Machine-learning estimates, not calculations

- orthorhombic Nb<sub>2</sub>B<sub>3</sub>(010)/NaCl-type NaI(100): estimated r2SCAN+rVV10 (remark: this method failed a lab check: work of separation) work per unit area to separate the interface into two free surfaces 0.69 J m-2
- hexagonal NbB<sub>2</sub>(10-11)/cubic ScSb(100): estimated r2SCAN+rVV10 work per unit area to separate the interface into two free surfaces 1.85 J m-2
- Fm-3m PtSn2(110) on Pm-3n Nb3Sn(110): estimated r2SCAN+rVV10 work per unit area to separate the interface into two free surfaces 3.02 J m-2
- tetragonal TiH<sub>2</sub>(101)/chalcopyrite MgGeAs<sub>2</sub>(110): estimated r2SCAN+rVV10 (remark: this method failed a lab check: work of separation) work per unit area to separate the interface into two free surfaces 1.2 J m-2
- L12-ordered CuAu<sub>3</sub>(100)/cubic Ir(111): estimated r2SCAN+rVV10 work per unit area to separate the interface into two free surfaces 3.67 J m-2
- P-3m1 Ta2C(0001) on I41/a CaWO4(101): estimated r2SCAN+rVV10 (remark: this method failed a lab check: work of separation) work per unit area to separate the interface into two free surfaces 1.14 J m-2
- Co(0001) in contact with Ca-terminated CaSnO<sub>3</sub>(010): estimated r2SCAN+rVV10 (remark: this method failed a lab check: a work of adhesion's change between two substrates) reversible work per unit area to separate the interface into two free surfaces 1.18 J m-2
- monoclinic TaSb<sub>2</sub>(20-1)/B1 NdTe(100): estimated r2SCAN+rVV10 work per unit area to separate the interface into two free surfaces 1.17 J m-2
- cubic TiN(100)/cubic YIr<sub>2</sub>(100): estimated r2SCAN+rVV10 work per unit area to separate the interface into two free surfaces 2.12 J m-2
- Rh(111) on CaTiO3(001) (orthorhombic perovskite structure): estimated r2SCAN+rVV10 (remark: this method failed a lab check: a work of adhesion's change between two substrates) reversible work per unit area to separate the interface into two free surfaces 1.29 J m-2
- Cmcm YBO3(100) on I41/a SrAu2O4(112): estimated r2SCAN+rVV10 work per unit area to separate the interface into two free surfaces 1.69 J m-2
- hexagonal Pt<sub>2</sub>B(0001)/orthorhombic GeAsSe(001): estimated r2SCAN+rVV10 (remark: this method failed a lab check: work of separation) work per unit area to separate the interface into two free surfaces 1.19 J m-2
- Fm-3m ScSe(100) on Immm V3B4(001): estimated r2SCAN+rVV10 work per unit area to separate the interface into two free surfaces 2.09 J m-2
- orthorhombic CuSe<sub>2</sub>(010)/cubic HfO<sub>2</sub>(111): estimated r2SCAN+rVV10 (remark: this method failed a lab check: work of separation) work per unit area to separate the interface into two free surfaces 0.29 J m-2
- cubic SrHg(100)/cubic NbC(100): estimated r2SCAN+rVV10 work per unit area to separate the interface into two free surfaces 1.52 J m-2
- Cmcm ZrSi2(001) on P63/mmc Os(0001): estimated r2SCAN+rVV10 work per unit area to separate the interface into two free surfaces 4.13 J m-2